Machine-learning estimates, not calculations

{"compound": "InP", "system": "complex of substitutional As on the In site and a P-on-In antisite (AsIn–PIn)", "method": "ML-estimated HSE06 hybrid DFT", "binding energy of the complex (neutral defects, energy released on pairing) [eV]": 0.57}
{"compound": "AlN", "system": "complex of substitutional Br on the N site and substitutional Sc on the Al site (BrN–ScAl)", "method": "ML-HSE06 hybrid DFT", "binding energy of the complex (neutral defects, energy released on pairing) [eV]": 0.44}
{"compound": "h-BN", "system": "complex of substitutional Sn on the B site and substitutional Sn on the B site (SnB–SnB)", "method": "ML-estimated HSE06 hybrid DFT", "binding energy of the complex (EF at the VBM, energy released on pairing) [eV]": -1.19}
{"compound": "monoclinic HfO2", "space_group": "P21/c", "system": "B on Hf's site next to interstitial C", "method": "ML-estimated HSE06 hybrid DFT", "binding energy of the complex (B_Hf^- + C_i^0 -> (B_Hf–C_i)^-, energy released on pairing) [eV]": 2.45}
{"compound": "4H-CSi", "system": "complex of substitutional Ag on the Si site and a Cl interstitial (Ag_Si–Cl_i)", "method": "ML-predicted HSE06 hybrid DFT", "binding energy of the complex (Ag_Si^2- + Cl_i^+ -> (Ag_Si–Cl_i)^-, energy released on pairing) [eV]": 1.78}
{"compound": "rhombohedral AlLaO3", "system": "complex of substitutional Li on the Al site and a vacancy on the Al sublattice (LiAl–VAl)", "method": "estimated HSE06 hybrid DFT", "binding energy of the complex (Li_Al^0 + V_Al^0 -> (Li_Al–V_Al)^0, energy released on pairing) [eV]": 1.07}
{"compound": "GaN", "system": "complex of substitutional Cu on the Ga site and an O interstitial (Cu_Ga–O_i)", "method": "surrogate HSE06 hybrid DFT", "binding energy of the complex (Cu_Ga^0 + O_i^0 -> (Cu_Ga–O_i)^0, energy released on pairing) [eV]": 1.11}
{"compound": "2H-MoS2", "system": "complex of substitutional Mg on the Mo site and substitutional Se on the S site (MgMo–SeS)", "method": "ML-estimated HSE06 hybrid DFT", "binding energy of the complex (Mg_Mo^0 + Se_S^0 -> (Mg_Mo–Se_S)^0, energy released on pairing) [eV]": 0.31}
{"compound": "theta-Al2O3", "system": "complex of substitutional Cl on the O site and substitutional La on the Al site (ClO–LaAl)", "method": "estimated HSE06 hybrid DFT", "binding energy of the complex (Cl_O^- + La_Al^0 -> (Cl_O–La_Al)^-, energy released on pairing) [eV]": 0.84}
{"compound": "tetragonal OSn", "system": "complex of substitutional C on the O site and substitutional Y on the Sn site (CO–YSn)", "method": "ML-predicted HSE06 hybrid DFT", "binding energy of the complex (C_O^0 + Y_Sn^+ + h⁺ -> (C_O–Y_Sn)^2+, energy released on pairing) [eV]": 0.13}
{"compound": "diamond (C)", "system": "complex of a substitutional Mg atom and a vanadium interstitial", "method": "ML-HSE06 hybrid DFT", "binding energy of the complex (EF at midgap, energy released on pairing) [eV]": 4.92}
{"compound": "MgO", "space_group": "Fm-3m", "system": "vacancy of Mg next to interstitial Co", "method": "estimated HSE06 hybrid DFT", "binding energy of the complex (EF at the VBM, energy released on pairing) [eV]": 2.37}
{"compound": "Si", "system": "complex of a substitutional Sc atom and a substitutional Ti atom (ScSi–TiSi)", "method": "ML-estimated HSE06 hybrid DFT", "binding energy of the complex (Sc_Si^+ + Ti_Si^0 -> (Sc_Si–Ti_Si)^+, energy released on pairing) [eV]": 0.73}
{"compound": "bixbyite In2O3", "space_group": "Ia-3", "system": "N on O's site next to S on O's site", "method": "estimated HSE06 hybrid DFT", "binding energy of the complex (neutral defects, energy released on pairing) [eV]": 0.49}
{"compound": "β-N4Si3", "system": "complex of substitutional Mg on the Si site and substitutional Se on the N site (MgSi–SeN)", "method": "estimated HSE06 hybrid DFT", "binding energy of the complex (Mg_Si^0 + Se_N^+ -> (Mg_Si–Se_N)^+, energy released on pairing) [eV]": 1.49}
{"compound": "alpha-quartz O2Si", "system": "complex of substitutional P on the Si site and substitutional Re on the Si site (PSi–ReSi)", "method": "ML-estimated HSE06 hybrid DFT", "binding energy of the complex (EF at the VBM, energy released on pairing) [eV]": -2.62}
{"compound": "wurtzite BeO", "system": "complex of substitutional B on the Be site and a N interstitial (B_Be–N_i)", "method": "ML-HSE06 hybrid DFT", "binding energy of the complex (EF at midgap, energy released on pairing) [eV]": 2.13}
{"compound": "monoclinic ZrO2", "space_group": "P21/c", "system": "Ga on Zr's site next to interstitial Cu", "method": "ML-estimated HSE06 hybrid DFT", "binding energy of the complex (Ga_Zr^- + Cu_i^2+ -> (Ga_Zr–Cu_i)^+, energy released on pairing) [eV]": 1.17}
{"compound": "zinc-blende GaAs", "space_group": "F-43m", "system": "Ge on Ga's site next to Si on Ga's site", "method": "surrogate HSE06 hybrid DFT", "binding energy of the complex (Ge_Ga^+ + Si_Ga^+ -> (Ge_Ga–Si_Ga)^2+, energy released on pairing) [eV]": -0.29}
{"compound": "IGZO (InGaZnO4)", "space_group": "P2/m", "system": "substitutional boron on the zinc site complexed with nitrogen in an interstitial position, ordered alloy", "method": "ML-estimated HSE06 hybrid DFT", "binding energy of the complex (B_Zn^+ + N_i^3+ -> (B_Zn–N_i)^4+, energy released on pairing) [eV]": 0.24}
{"compound": "cuprite Cu2O", "system": "complex of substitutional Cl on the O site and substitutional Ga on the O site (ClO–GaO)", "method": "ML-predicted HSE06 hybrid DFT", "binding energy of the complex (EF at the CBM, energy released on pairing) [eV]": -0.03}
{"compound": "β-Ga2O3", "system": "complex of substitutional Cu on the Ga site and substitutional Fe on the Ga site (CuGa–FeGa)", "method": "surrogate HSE06 hybrid DFT", "binding energy of the complex (EF at the CBM, energy released on pairing) [eV]": -0.32}
{"compound": "2H-WS2", "space_group": "P63/mmc", "system": "Ca on W's site next to interstitial O", "method": "ML-HSE06 hybrid DFT", "binding energy of the complex (EF at the VBM, energy released on pairing) [eV]": 1.14}
{"compound": "cubic O3Y2", "system": "complex of substitutional Cl on the O site and a H interstitial (Cl_O–H_i)", "method": "ML-estimated HSE06 hybrid DFT", "binding energy of the complex (Cl_O^+ + H_i^+ -> (Cl_O–H_i)^2+, energy released on pairing) [eV]": -0.03}